Rb3TlNd4Te8 (space group R-3m); ML-HSE06+D3 (remark: 4f levels left out); estimated band gap: 1.61 eV
Zn2LuNbO6 (zinc lutetium niobium oxide) (space group P31m); ML-DD-r2SCANH with spin-orbit coupling; estimated band gap: 5.46 eV
Cu2Mo3(AsO4)3 (space group C2/c); ML-HSE06; estimated band gap: 0.84 eV
Mg15Al9ZnCr3S34 (space group Cmm2); ML-DD-r2SCANH with spin-orbit coupling; estimated band gap: 2.61 eV
Na2AlMoO4(PO4) (space group Ibca); ML-HSE06; estimated band gap: 5.71 eV
K2NaLiP2S6 (space group P1); ML-G0W0 with spin-orbit coupling; estimated band gap: 5.01 eV
C8H15N3O2S (space group P-1); ML-GW (G0W0@r2SCAN); estimated band gap: 5.98 eV
LiBa4W2N7 (lithium barium tungsten nitride) (space group Pnma); ML-HSE06; estimated band gap: 3.11 eV